Neural-network predictions for known or invented materials (not first-principles results)

ML-r2SCAN+rVV10 gives a Cu(001) coating on CaZrO3(001) (orthorhombic perovskite structure) (remark: this method failed a lab check) an interface separation energy of 1.19 J m⁻².

ML-r2SCAN+rVV10 gives a tetragonal Fe2B(101)/rhombohedral Al2O3(01-12) junction, fit 2 (remark: this method failed a lab check) a work of separation per unit area of 1.59 J m⁻².

ML-r2SCAN+rVV10 gives Au(001) on TiAl-ended Ti3AlC(001) (antiperovskite structure) (remark: this method failed a lab check) an interface separation energy of 3.42 J m⁻².

ML-r2SCAN+rVV10 gives glassy ZnO-Ga2O3-In2O3 (molar ratio 71:21.3:7.7) (remark: a learned potential made the glass) an elastic modulus of 97 GPa.

ML-r2SCAN+rVV10 predicts that SrSc6Te2C3N3 in Cm has a predicted bandgap of 0.00 eV.

ML-r2SCAN meta-GGA gives the (11-2) surface of CoNi3GaGe3 in Pm a workfunction of 4.73 eV.

ML-r2SCAN meta-GGA gives Ge-doped hcp-Co at 750 K a GB segregation free energy of -0.28 eV.

ML-r2SCAN on a learned potential's paths gives Cl migration by the interstitial mechanism in Tb5O4(SeO3)2Cl3 in C2/m (charge: -1, path: the easiest) a migration energy barrier of 0.67 eV.

an ML model of a learned potential predicts that glassy As65Sb23Se12 (at.%) has a density of 5.15 g/cm^3.

ML-r2SCAN with HSE06 band edges gives Pd2As in contact with Si(100), with Ir segregation (remark: this method failed a lab check) an n-type Schottky barrier height of 0.65 eV.

ML-r2SCAN meta-GGA gives ordered Sr2Al0.5Ga0.5O3F in P-1 a predicted bandgap of 4.42 eV.

ML-r2SCAN meta-GGA predicts that PbMg6O8 in Fm-3m has a bulk modulus K of 135 GPa.

ML-DFT (PBEsol) predicts that Ta3Ga2SiSb2 in P4/mbm has a predicted bandgap of 0.00 eV.

ML-r2SCAN meta-GGA predicts that LaIr2Zn2B in P4/mmm has a predicted bandgap of 0.00 eV.

ML-r2SCAN meta-GGA predicts that Sc8Al2In in Imm2 has a plasma frequency ω_p of 1.61 eV.

ML-r2SCAN meta-GGA gives Y12Pd6In in Im-3 a plasma frequency ω_p of 1.59 eV.

ML-r2SCAN+rVV10 predicts that Ge9H16B10O in P-1 has a predicted bandgap of 2.46 eV.

ML-r2SCAN+rVV10 gives glassy TiO2–Li2O (75.8 mol% TiO2, 24.2 mol% Li2O) (remark: a learned potential made the glass) a density of 3.53 g/cm^3.

ML-rev-vdW-DF2 predicts that Ca3GdMn3Cu9Te16 in P-42m has a predicted bandgap of 0.00 eV.

ML-r2SCAN with HSE06 band edges predicts that a C-on-As substitution in magnesium silicon arsenide in I-42d (defect formation energy minimized over growth conditions) (remark: further charges may be stable) has a formation energy ΔE_f with the Fermi level at the center of the bandgap of 2.15 eV.

ML-r2SCAN+rVV10 gives Sb3Pd2SO4 in R-3m a predicted bandgap of 0.00 eV.

ML-DFT (PBEsol) predicts that MgAg2Ge in P4/mmm has an electrical resistivity at 300 K of 10.4 μΩ-cm.

ML-r2SCAN meta-GGA gives Pd3Os deposited on a-ZrO2, interfacial oxygen 7 nm⁻² (remark: a learned potential made the glass; this method failed a lab check) an effective workfunction Φ_eff of 5.74 eV.

ML-r2SCAN meta-GGA predicts that Rb6Co6GeRh3SeS13 in C2 has a formation enthalpy of -0.82 eV/atom.